Surrogate-model predictions

Ba5Sb4(100)/YNiBi(100) was studied in ML-estimated r²SCAN+rVV10, where its work per unit area to separate the interface into two free surfaces equals 1.4 J m⁻².

Co2MnGe(110)/Sc2Se3(001) was studied in ML-estimated r²SCAN+rVV10 (remark: this method failed a lab check: work of separation), where its work per unit area to separate the interface into two free surfaces equals 1.5 J m⁻².

Within ML-estimated r²SCAN+rVV10, Nb2Se3(10-1)/HfB12(100) is found to have a work per unit area to separate the interface into two free surfaces of 1 J m⁻².

Within ML-estimated r²SCAN+rVV10, Zr(0001)/S-terminated Ti2SC(0001) (remark: this method has passed no lab check, and failed one on pairs that react) is found to have a reversible work per unit area to separate the interface into two free surfaces of 3.5 J m⁻².

Within ML-estimated r²SCAN+rVV10, Fd-3m LaRh2(111) on I4/mmm TiAl3(001) is found to have a work per unit area to separate the interface into two free surfaces of 3.1 J m⁻².

CuAl2(110)/PbS(111) was studied in ML-estimated r²SCAN+rVV10 (remark: this method failed a lab check: work of separation), where its work per unit area to separate the interface into two free surfaces equals 0.9 J m⁻².

Within ML-estimated r²SCAN+rVV10, P6/mmm YCo5(10-10) on P6/mmm TiB2(10-11) is found to have a work per unit area to separate the interface into two free surfaces of 4.2 J m⁻².

Within ML-estimated r²SCAN+rVV10, Pd7Se4(010)/HfMo2(100) is found to have a work per unit area to separate the interface into two free surfaces of 4.2 J m⁻².

Within ML-estimated r²SCAN+rVV10, TaN(10-10) [P-62m]/BaF2(110) (remark: this method failed a lab check: work of separation) is found to have a work per unit area to separate the interface into two free surfaces of 1.4 J m⁻².

RuAl(110)/AgAlSe2(101) was studied in ML-estimated r²SCAN+rVV10 (remark: this method failed a lab check: work of separation), where its work per unit area to separate the interface into two free surfaces equals 1.6 J m⁻².

Within ML-estimated r²SCAN+rVV10, MgTe(10-10)/BaMg2As2(0001) is found to have a work per unit area to separate the interface into two free surfaces of 0.9 J m⁻².

Within ML-estimated r²SCAN+rVV10, Mo(110)/orthorhombic CsPbBr3(010) (remark: this method failed a lab check: work of separation) is found to have a work per unit area to separate the interface into two free surfaces of 1.4 J m⁻².

TiRu(110)/Pt2Ge(10-11) was studied in ML-estimated r²SCAN+rVV10, where its work per unit area to separate the interface into two free surfaces equals 4.2 J m⁻².

Within ML-estimated r²SCAN+rVV10, Na(110)/WO3(001) (remark: this method failed a lab check: a work of adhesion's change between two substrates) is found to have a reversible work per unit area to separate the interface into two free surfaces of 1.8 J m⁻².

AlN(10-10)/AuBr(001) was studied in ML-estimated r²SCAN+rVV10, where its work per unit area to separate the interface into two free surfaces equals 0.4 J m⁻².

Within ML-estimated r²SCAN+rVV10, NiSb2(101)/PtSn(10-11) is found to have a work per unit area to separate the interface into two free surfaces of 1.9 J m⁻².